Estimated by a model fitted to DFT

[surrogate HSE06] sphalerite-type CdTe, P on Te's site next to Sn on Cd's site: binding energy (Fermi level at the conduction band's bottom) = 0.42 eV
[ML-HSE06] 4H-SiC, Cl_C-Sb_C complex: fixed-charge binding energy for Cl_C(0) + Sb_C(+1) → Cl_C–Sb_C(+1) = 0.08 eV
[ML-predicted HSE06] diamond cubic Si, Bi at a site normally held by Si next to a single Mn interstitial: binding energy for Bi_Si(+1) + Mn_i(+1) → Bi_Si–Mn_i(+2) = -0.16 eV
[ML-HSE06] diamond, nearest-neighbour configuration of the Co_i defect and Bi substituting for C: stabilization energy of the pair in Bi_C(-1) + Co_i(-1) → Bi_C–Co_i(-2) = 1.29 eV